Estimates for ideal, clean interfaces

Crystal; Method; Remark; Work of separation per unit area [J/m²]
PdCu3(110) on potassium magnesium fluoride (100); estimated r²SCAN+rVV10; this method failed a lab check: work of separation; 0.59